Surrogate-model predictions

formula  space group  case  theory  remark  result
HfSiO4  I41/amd  Na_Hf-V_Hf pair  surrogate HSE06  shallow levels aren't counted  location of ε(-1/-3) above the valence band edge 1.97 eV
monoclinic HfO2  P21/c  complex of a single La atom replacing Hf and the P_O substitutional defect at nearest-neighbour separation  estimated HSE06  -  binding energy (positive if they attract) (Fermi level at the host's own trapped hole's level) 0.87 eV
Hf0.5Zr0.5O2 in hafnia's polar orthorhombic form, with Hf and Zr in alternate (001) planes  -  first-neighbour pair formed by Ba substituting for Hf and the W_Hf substitutional defect  surrogate HSE06  shallow levels aren't counted  transition level above valence band (-5/-6) 5.52 eV
2H-WSe2  -  complex of a Mg atom occupying a W site and a W interstitial  surrogate HSE06  -  binding energy for E_F pinned at mid-gap 2.51 eV